At the ML-DFT-PBEsol level, VTi2Co4Sn2Sb [Imm2, No. 44] shows a bulk modulus of 171 GPa.